Predictions of a model fitted to DFT for real and hypothetical materials (not simulated directly)

## NbF5 (#12)
ML-r2SCAN+rVV10 results
estimated E_gap: 5.57 eV

## Zr5Pb3/diamond(111) Schottky contact
ML-r2SCAN results
interface energy E_int: 2.74 J m⁻²

## BaSb2O2 (P-1), neutral Ba vacancy, Ba-rich
ML-r2SCAN results
formation enthalpy: 6.27 eV

## Y2ZrAl2Mo6O26 (#15)
ML-r2SCAN results
isotopically pure average lattice thermal conductivity at room temperature (r2SCAN, BTE): 1.39 W m-1 K-1